Surrogate-model predictions

ML-predicted hybrid DFT (HSE06) gives a F–Ca defect pair (F_As–Ca_Ga) in ZB gallium arsenide (remark: shallow levels aren't counted) a (-/+) CTL above the VBM of 0.96 eV.
ML-estimated hybrid DFT (HSE06) gives a Cl–P defect pair (Cl_i–P_N) in hexagonal gallium nitride (remark: shallow levels aren't counted) a (-/0) CTL above the VBM of 2.62 eV.
ML-predicted hybrid DFT (HSE06) predicts that a Sn–Ga defect pair (Sn_Zr–Ga_Zr) in tetragonal zirconium silicate (ZrSiO4) (I4_1/amd) (remark: shallow levels aren't counted) has a (3-/-) CTL above the VBM of 5.21 eV.
ML-estimated hybrid DFT (HSE06) predicts that vanadium (V, which isn't a vacancy) on Ge's site next to interstitial Mn in zinc-blende SiGe (F-43m) (an ordered alloy) (remark: shallow levels aren't counted) has a (0/+) CTL above the VBM of 0.4 eV.
surrogate hybrid DFT (HSE06) predicts that a Mn–Ga defect pair (Mn_Al–Ga_N) in 2H-aluminum nitride (remark: shallow levels aren't counted) has a (2-/-) CTL above the VBM of 4.4 eV.
estimated hybrid DFT (HSE06) predicts that a Zn–Sr defect pair (Zn_Sn–Sr_Sn) in rutile tin dioxide (P4_2/mnm) (remark: shallow levels aren't counted) has a (-/0) CTL above the VBM of 1.09 eV.
surrogate hybrid DFT (HSE06) gives a Na–Be defect pair (Na_Ti–Be_Ti) in rutile titanium dioxide (P4_2/mnm) (remark: shallow levels aren't counted) a (3-/-) CTL above the VBM of 0.86 eV.
ML-hybrid DFT (HSE06) predicts that a F–Ca defect pair (F_i–Ca_In) in bixbyite indium oxide (Ia-3) (remark: shallow levels aren't counted) has a (-/0) CTL above the VBM of 0.9 eV.
ML-hybrid DFT (HSE06) predicts that a vacancy–Li defect pair (V_Hf–Li_Hf) in monoclinic hafnium oxide (P2_1/c) (remark: shallow levels aren't counted) has a (-/0) CTL above the VBM of 1.07 eV.
ML-estimated hybrid DFT (HSE06) gives O on Al's site next to W on Al's site in rhombohedral LaAlO3 (R-3c) (remark: shallow levels aren't counted) a (2+/3+) CTL above the VBM of 2.53 eV.
ML-predicted hybrid DFT (HSE06) gives a Ni–N defect pair (Ni_i–N_O) in B1 magnesium oxide (remark: shallow levels aren't counted) a (0/+) CTL above the VBM of 2.92 eV.
ML-predicted hybrid DFT (HSE06) predicts that a N–Na defect pair (N_i–Na_Zr) in m-zirconia (remark: shallow levels aren't counted) has a (5-/4-) CTL above the VBM of 4.36 eV.
ML-estimated hybrid DFT (HSE06) gives a Ti–B defect pair (Ti_W–B_W) in 2H-tungsten diselenide (remark: shallow levels aren't counted) a (-/0) CTL above the VBM of 0.25 eV.
surrogate hybrid DFT (HSE06) gives O on Hf's site next to a vacancy of Hf in HfZrO4 (Pc) (an ordered alloy) (remark: shallow levels aren't counted) a (-/0) CTL above the VBM of 1.58 eV.
ML-estimated hybrid DFT (HSE06) predicts that a F–N defect pair (F_i–N_O) in α-alumina (R-3c) (remark: shallow levels aren't counted) has a (-/0) CTL above the VBM of 3.03 eV.
ML-hybrid DFT (HSE06) gives a Fe–Al defect pair (Fe_i–Al_Si) in 3C-silicon carbide (remark: shallow levels aren't counted) a (+/2+) CTL above the VBM of 0.26 eV.
estimated hybrid DFT (HSE06) gives C on P's site next to interstitial vanadium (V, which isn't a vacancy) in zinc-blende InP (F-43m) (remark: shallow levels aren't counted) a (+/2+) CTL above the VBM of 0.73 eV.
ML-hybrid DFT (HSE06) gives As on O's site next to Sc on Sn's site in α-SnO (P4/nmm) (remark: shallow levels aren't counted) a (0/+) CTL above the VBM of 0.12 eV.
surrogate hybrid DFT (HSE06) gives a Na–B defect pair (Na_Hf–B_Si) in zircon-type hafnium silicate (remark: shallow levels aren't counted) a (4-/3-) CTL above the VBM of 2.75 eV.
ML-estimated hybrid DFT (HSE06) gives a Zn–Nb defect pair (Zn_Sr–Nb_Ti) in antiferrodistortive strontium titanate (remark: shallow levels aren't counted) a (-/+) CTL above the VBM of 3.28 eV.
ML-estimated hybrid DFT (HSE06) gives a Mg–In defect pair (Mg_Si–In_Si) in β-silicon nitride (remark: shallow levels aren't counted) a (3-/2-) CTL above the VBM of 2.39 eV.
surrogate hybrid DFT (HSE06) predicts that a vacancy of Ge next to interstitial K in diamond-cubic Ge (Fd-3m) (remark: shallow levels aren't counted) has a (3-/2-) CTL above the VBM of 0.5 eV.
ML-hybrid DFT (HSE06) predicts that P on O's site next to interstitial Ga in β-Ga2O3 (C2/m) (remark: shallow levels aren't counted) has a (2+/4+) CTL above the VBM of 1.41 eV.
ML-predicted hybrid DFT (HSE06) gives a N–Sn defect pair (N_i–Sn_Zn) in wurtzite zinc oxide (P6_3mc) (remark: shallow levels aren't counted) a (+/2+) CTL above the VBM of 0.46 eV.
ML-predicted hybrid DFT (HSE06) predicts that an Y–Si defect pair (Y_C–Si_C) in diamond (carbon) (remark: shallow levels aren't counted) has a (0/+) CTL above the VBM of 3.04 eV.
ML-hybrid DFT (HSE06) gives Mn on Al's site next to interstitial H in zinc-blende AlAs (F-43m) (remark: shallow levels aren't counted) a (-/0) CTL above the VBM of 1.57 eV.
estimated hybrid DFT (HSE06) gives Ag on Si's site next to S on O's site in α-quartz SiO2 (P3221) (remark: shallow levels aren't counted) a (2+/3+) CTL above the VBM of 0.64 eV.
surrogate hybrid DFT (HSE06) gives a vacancy–Br defect pair (V_Ga–Br_O) in monoclinic IGZO (InGaZnO4) (P2/m) (ordered alloy structure) (remark: shallow levels aren't counted) a (+/2+) CTL above the VBM of 0.94 eV.
ML-hybrid DFT (HSE06) predicts that a Sn–Fe defect pair (Sn_Zn–Fe_Zn) in zinc-blende ZnTe (remark: shallow levels aren't counted) has a (0/2+) CTL above the VBM of 0.96 eV.
ML-estimated hybrid DFT (HSE06) predicts that a Mn–Cr defect pair (Mn_i–Cr_i) in diamond cubic silicon (remark: shallow levels aren't counted) has a (+/2+) CTL above the VBM of 0.37 eV.
ML-predicted hybrid DFT (HSE06) predicts that a S–N defect pair (S_O–N_O) in rutile germanium dioxide (P4_2/mnm) (remark: shallow levels aren't counted) has a (0/+) CTL above the VBM of 1.81 eV.
ML-estimated hybrid DFT (HSE06) gives a Cr–F defect pair (Cr_i–F_O) in hexagonal lanthanum oxide (remark: shallow levels aren't counted) a (4+/5+) CTL above the VBM of 1.22 eV.